Estimated by a model fitted to DFT

## Fm-3m Rb2PtCl6(100) with a F-43m BN(100) overlayer
estimated r2SCAN+rVV10 results
work of separation: 0.4 J/m2

## P63/mmc LaSeF(10-10) with a Fm-3m ScS(100) overlayer
estimated r2SCAN+rVV10 results
remark: this method failed a lab check: work of separation
work of separation: 0.7 J/m2

## Pnma Sr3SiO(010) with a P6/mmm BaAg5(0001) overlayer
estimated r2SCAN+rVV10 results
remark: this method failed a lab check: work of separation
work of separation: 1 J/m2

## Im-3m Na(110) on Fm-3m CrN(100)
estimated r2SCAN+rVV10 results
remark: this method failed a lab check: work of separation
work of separation: 0.9 J/m2

## R-3 Ba2BiSbO6(01-12) with a F-43m NiMnSb(110) overlayer
estimated r2SCAN+rVV10 results
remark: this method failed a lab check: work of separation
work of separation: 1.2 J/m2

## P63/mmc Ti3SiC2(0001) with a Pm-3m NbRh3(100) overlayer
estimated r2SCAN+rVV10 results
work of separation: 5.9 J/m2

## Ce(111) on NaCl(110) (rock salt structure)
estimated r2SCAN+rVV10 results
remark: this method failed a lab check: a work of adhesion's change between two substrates
work of separation: 0.8 J/m2

## P-3m1 MgO2H2(0001) with a P63/mmc Ti3AlC2(0001) overlayer
estimated r2SCAN+rVV10 results
remark: this method failed a lab check: work of separation
work of separation: 0.9 J/m2